ML-DFT-r2SCAN gives tetragonal Yb3Cu2 in P4/mbm a ratio of bulk modulus to shear modulus of 2.30. ML-DFT-r2SCAN predicts that monoclinic Zr2Al6Sn in C2/m has a ratio of bulk modulus to shear modulus of 1.67. ML-DFT-r2SCAN predicts that orthorhombic LaMg10Pd2 in Fmmm has a ratio of bulk modulus to shear modulus of 2.08. ML-DFT-r2SCAN predicts that tetragonal Ca2Pt4Ge3As in P-4m2 has a ratio of bulk modulus to shear modulus of 5.76.